Machine-learning estimates for known or invented materials (not first-principles results).

Within ML-DFT-r2SCAN, InAu6Te in P4/mmm is found to have an average interband contribution to Im(ε) in the 800–2500 nm range of 46.7.

NbPdHf in P-3m1 was studied in ML-DFT-r2SCAN, where its average interband contribution to Im(ε) in the 800–2500 nm range equals 51.0.

MgZr8 in I4/mmm was studied in ML-DFT-r2SCAN, where its average interband contribution to Im(ε) in the 800–2500 nm range equals 55.0.

Within ML-DFT-r2SCAN, Ti3V2La in P4/mmm is found to have an average interband contribution to Im(ε) in the 800–2500 nm range of 41.1.

Within ML-DFT-r2SCAN, AlZr6N in R-3 is found to have an average interband contribution to Im(ε) in the 800–2500 nm range of 39.0.

Within ML-DFT-r2SCAN, AlIrHf in Pnma is found to have an average interband contribution to Im(ε) in the 800–2500 nm range of 36.0.

Within ML-DFT-r2SCAN, W3Mo3Ni2Ba6 in C2/m is found to have an average interband contribution to Im(ε) in the 800–2500 nm range of 26.0.

Sr6CaMg5 in Cmmm was studied in ML-DFT-r2SCAN, where its average interband contribution to Im(ε) in the 800–2500 nm range equals 25.2.

Y6CSe5 in C2/m was studied in ML-DFT-r2SCAN, where its average interband contribution to Im(ε) in the 800–2500 nm range equals 17.1.

Within ML-r2SCAN+rVV10, Sn27VTe25S in Fmmm is found to have an average interband contribution to Im(ε) in the 800–2500 nm range of 33.2.

Within ML-DFT-r2SCAN, SnInCo in F-43m is found to have an average interband contribution to Im(ε) in the 800–2500 nm range of 22.9.

Within ML-DFT-r2SCAN, HgAuMg4 in Pmc21 is found to have an average interband contribution to Im(ε) in the 800–2500 nm range of 51.9.

Within ML-DFT-r2SCAN, Ce6GeP2 in P-62m is found to have an average interband contribution to Im(ε) in the 800–2500 nm range of 34.4.

Ga2IrRhSr in P-3 was studied in ML-DFT-r2SCAN, where its average interband contribution to Im(ε) in the 800–2500 nm range equals 36.6.

GaCuPt3 in C2/c was studied in ML-DFT-r2SCAN, where its average interband contribution to Im(ε) in the 800–2500 nm range equals 36.7.

Within ML-r2SCAN+rVV10, SnSr2Sb2 in Pmmm is found to have an average interband contribution to Im(ε) in the 800–2500 nm range of 15.1.